1. IrGe₄(0001) [P3₁21]/Ba₂ZnN₂(110) [I4/mmm] contact: ML-r²SCAN+rVV10 with HSE06 band edges (remark: this method failed a lab check) electron barrier -0.03 eV